Crystal & Method & Remark & Result \\
\hline
Ag alloyed with Sb (T = 400 K) & ML-r²SCAN & - & grain-boundary segregation free energy ΔG$_{seg}$ -0.20 eV \\
amorphous La47As46Al7 oxide & ML-r²SCAN & a learned potential made the glass & energy of formation (E$_{form}$) -2.87 eV/atom \\
Ag alloyed with Br (T = 600 K) & ML-r²SCAN & - & grain-boundary segregation free energy ΔG$_{seg}$ -0.53 eV \\
bilayer SbAsO3 & ML-r2SCAN+rVV10 & this method failed a lab check & work of separation 0.358 J/m² \\